# Estimates from a network trained on simulations for known or invented materials

[ML-DD-r2SCANH with spin-orbit coupling] Ba1 Fe1 H1 O2 (space group P2_12_12_1, No. 19): estimated band gap = 4.22 eV
[ML-DFT-r2SCAN] α-Ga2O3 (0001)/Na interface: interface energy = -2.25 J/m²
[ML-HSE06 + SOC] interface of InAs with In0.4375Al0.3125Ga0.25P, (001) orientation, at the in-plane lattice constant of GaAs (remark: this method failed a lab check): hole barrier from the first layer into the second = 0.97 eV
[ML-DFT-r2SCAN] Si41C39 (space group P32): electronic permittivity = 6.82
[ML-DFT-HSE06] Ca4 Li4 S5 Si2 (space group P-3m1, No. 164), S-on-Ca antisite defect (SCa) (remark: further charges may be stable): transition level above valence band (+1/0) = 0.20 eV
[ML-r2SCAN+rVV10] Cs2 O2 S2 W1 (space group P2_1/c, No. 14): mean electron effective mass = 3.0 electron masses
[ML-DFT-HSE06] 52.7Y2O3-47.3SiO2 glass (mol%) (remark: a learned potential made the glass): estimated gap with tail states = 5.40 eV
[ML-DFT-r2SCAN] Co5 Cu5 Fe4 S7 Te1 (space group I4/mmm, No. 139): formation energy = -0.24 eV per atom
[ML-DFT-r2SCAN] Ge1 Hf2 O12 Pb6 (space group P4_2/mbc, No. 135): shear modulus = 26.5 GPa
[ML-r2SCANh] Ga1 La3 O6 (space group Cmc2_1, No. 36) (remark: without LO-TO splitting): highest zone-center phonon frequency = 639 cm⁻¹
[ML-r2SCAN+rVV10 with HSE06 band edges] Nb3B2 (100) (P4/mbm) deposited on CaSe (100) (Fm-3m) (remark: this method failed a lab check): electron barrier = 0.51 eV
[ML-r2SCAN+rVV10] SrGd2O4 (001) (Pnma) covered by Cu (111) (Fm-3m) (remark: this method failed a lab check): work of separation = 1.11 J/m²